At the ML-r2SCAN+U level, Sr3Co2O4Cl2 [I4/mmm] shows a bulk modulus B0 of 73 GPa.
According to ML-r2SCAN, Sr3SeS2 [Cmc21] has a bulk modulus B0 of 43.3 GPa.
At the ML-r2SCAN level, Sr4SnSe4O [C2/m] shows a bulk modulus B0 of 45.9 GPa.
At the ML-r2SCAN level, ScIn [Pm-3m] shows a bulk modulus B0 of 72 GPa.